Rough figures, taken from calculations and perturbed at random.

Here the change in electron Schottky barrier height for Se substituting for Si in atomic layer 2 (site 4, coordinated by 1 Ni, 2 Ge and 2 Si) in sample 4 of an amorphous Ni0.50(Si,Ge)0.50 contact on Si0.5Ge0.5 is given by approximate r2SCAN (VASP, relaxed) as -0.18 eV.
In the approximate HSE06 with spin–orbit coupling description of Sn substituting for Ge in plane 2 (site 4, 2 Ge and 2 Si neighbors) at the a-Ni0.50(Si,Ge)0.50/Si0.5Ge0.5 interface, sample 2, the change in electron Schottky barrier height is 0.02 eV.
The approximate r2SCAN (VASP, relaxed) change in electron Schottky barrier height for interstitial B in an amorphous Pt0.50Si0.50 contact film on Si (site 1, coordinated to 2 Pt, sample 3) is about -0.14 eV.
If you need the change in electron Schottky barrier height for sample 2 of the B-doped amorphous Ti0.33(Si,Ge)0.67 contact on Si0.5Ge0.5 (dopant replacing Si at film site 10, next to 6 Ti and 3 Si), approximate r2SCAN (VASP, relaxed) gives 0.0 eV.
For the boron dopant replacing silicon at site 4 of atomic plane 3 (coordinated by 4 Si) at the interface between silicon and amorphous Ti0.33Si0.67, sample 4, the approximate HSE06 with spin–orbit coupling change in electron Schottky barrier height is about 0.81 eV.
Here the change in electron Schottky barrier height for Sb substituting for Si in the film (site 10, 4 Ti and 3 Si neighbors) of the amorphous Ti0.50Si0.50/Si contact (wide sample 10) is given by approximate r2SCAN (VASP, relaxed) as 0.03 eV.
Going by approximate r2SCAN (Ansatz, unrelaxed), the change in electron Schottky barrier height for P for Si in the film (site 12, with 7 Ti and 1 Si as neighbours) at a contact of amorphous Ti0.50Si0.50 on Si, wide sample 1 should be about 0.1 eV.
